Neural-network predictions for known or invented materials (not simulated directly).

[ML-r2SCAN+rVV10] RbNbN2 (space group Pbca): volume = 19.2 Å³/atom
[ML-r2SCAN shifted to the HSE06 gap] In2O(AsO4) (space group P-1): refractive index at long wavelengths = 2.00
[ML-r2SCAN+rVV10] C6H17Cl3GeO2P2 (space group P-1): electron density of states mass = 4.1 m_e
[ML-r²SCAN] CaMgPt2In (space group I-4m2): absorption of a small sphere in water (700 to 1350 nm) = 6.88 μm²/μm³
[ML-HSE] K2MoBr6 (space group Fm-3m): refractive index = 1.96
[ML-r2SCAN+rVV10] CaGaAs (space group Pnma): isochoric specific heat at 298 K = 0.385 J/(g K)
[ML-r2SCAN+rVV10 shifted to the HSE06 gap] B18H26N2O20Yb2 (space group P-1): birefringence at long wavelengths = 0.047
[ML-r²SCAN] LaNi4Ga2Al (space group R-3m): least unscreened plasma energy over polarisations = 3.42 eV
[ML-HSE] In2SnMoO8 (space group Cmmm): estimated band gap with spin-orbit coupling = 2.49 eV
[ML-r2SCAN+rVV10] amorphous Sb18Sn68Te14 (remark: a learned potential made the glass): mean bond length = 2.894 Å
[ML-r²SCAN] Ti2Se (space group C2/m): interband ε2 (5 eV) = 7.94
[ML-r²SCAN] SrCuO2 (112) (space group P4/mmm): estimated gap at face = 0.08 eV
[ML-r2SCAN+rVV10] ZnIn2Se4 (space group R3m): minimum lattice thermal conductivity = 0.441 W/(m K)
[ML-r2SCAN+rVV10] MoSe2(0001) [P6_3/mmc] covered by ThRh3(111) [Pm-3m]: shortest distance across = 2.49 Å
[ML-r2SCAN+rVV10] CdH28C12I2N20 (space group Pnnm): gap slope with pressure = -31 meV/GPa
[ML-r2SCAN+rVV10] K2GeP2Se8S7 (space group C2/c): estimated gap slope with log volume = 0.87 eV